Machine-learning estimates, not calculations

fluorite CaF2, complex of the Li interstitial and substitutional Sr on the Ca site at nearest-neighbour separation / ML-estimated HSE06 / binding energy (positive if they attract) (Sr_Ca(0) + Li_i(+1) → Sr_Ca–Li_i(+1)) 0.1 eV
alpha-quartz GeO2 in P3121, nearest-neighbor pair of titanium in place of one germanium atom and substitutional cadmium on the germanium sublattice / estimated HSE06 / binding energy (Fermi level at the conduction band's bottom) 0.16 eV
diamond (C), Mg_C-Li_i pair / estimated HSE06 / fixed-charge binding energy (q = +1) 2.72 eV
monoclinic ZrO2, single Mo atom replacing Zr immediately neighbouring substitutional Ge on the Zr site / ML-estimated HSE06 / energy gain upon Ge_Zr(0) + Mo_Zr(0) → Ge_Zr–Mo_Zr(0) 0.11 eV
rutile SnO2, complex of a V_Sn vacancy and interstitial C / ML-estimated HSE06 / binding energy evaluated at the conduction band's bottom 5.57 eV
SiGe, ordered as zinc blende (the real alloy is random), Sn in place of one Ge atom paired with a missing Si atom / ML-HSE06 / neutral binding energy 0.78 eV
Y2O3, interstitial Cl atom carrying total charge +3, bixbyite / ML-estimated r2SCAN / diffusion barrier 2.1 eV
ZnS in F-43m, Pd migration by the interstitial mechanism, zinc-blende, charge 0 / ML-HSE06 / migration barrier 0.65 eV
3C-SiC in F-43m, Pt_C-O_i complex / surrogate HSE06 (remark: shallow levels aren't counted) / location of ε(0/-1) above the valence band edge 1.85 eV
rock-salt MgO, Sb at a site normally held by Mg with the F-on-O substitution as its nearest neighbour / estimated HSE06 (remark: shallow levels aren't counted) / thermodynamic 0/-1 level above the valence band 6.27 eV
2H-AlN, complex of Mn on the Al site and Mn replacing an Al atom / ML-HSE06 (remark: shallow levels aren't counted) / transition level above valence band (+1/0) 1.24 eV
CoSi2 in Fm-3m, Re migration by the vacancy mechanism, fluorite-type, on Si's site, paired with a vacancy of Si / ML-r2SCAN / migration barrier 2.33 eV
zircon-type HfSiO4, nearest-neighbor pair of W on the Hf site and Cl at an O site / ML-HSE06 (remark: shallow levels aren't counted) / thermodynamic -1/-2 level above the valence band 5.85 eV
Al2O3 in C2/m, Se interstitial carrying total charge -2, θ-phase / ML-estimated r2SCAN / migration barrier 1.35 eV
beta-Ga2O3 in C2/m, Ti occupying one Ga site and Fe occupying one Ga site side by side / surrogate HSE06 (remark: shallow levels aren't counted) / +1/0 level below the conduction band minimum 0.9 eV
zinc-blende CdTe, Br atom at an interstitial site, q = +1 / ML-estimated r2SCAN / kinetic barrier to long-range diffusion 0.81 eV
ZnO in P63mc, Ru_i, q = +4, wurtzite / ML-predicted r2SCAN / long-range migration barrier 1.47 eV
A-type La2O3, Y on La's site next to interstitial Be / estimated HSE06 (remark: shallow levels aren't counted) / thermodynamic +2/0 level above the valence band 4.02 eV
β-Si3N4, Hf_Si-K_i complex / ML-predicted HSE06 (remark: shallow levels aren't counted) / energy of the +1/0 transition above the valence band top 4.01 eV
2H-WSe2 in P63/mmc, nearest-neighbor pair of substitutional Si on the W sublattice and Al in place of one W atom / ML-estimated HSE06 (remark: shallow levels aren't counted) / transition level below conduction band (0/-1) 1.17 eV
α-quartz SiO2, Li at an interstitial site with one As atom in place of a host Si atom as its nearest neighbour / ML-estimated HSE06 / binding energy evaluated at mid-gap 0.79 eV
In2O3 in Ia-3, interstitial N diffusion, bixbyite, charge +5 / surrogate r2SCAN / migration barrier 1.59 eV
cubic Y3Al5O12 in #230, interstitial vanadium diffusion, garnet, q=+2 / ML-predicted HSE06 / migration barrier 1.13 eV
wurtzite BeO, Ga_i(+1) / surrogate HSE06 / diffusion barrier 0.86 eV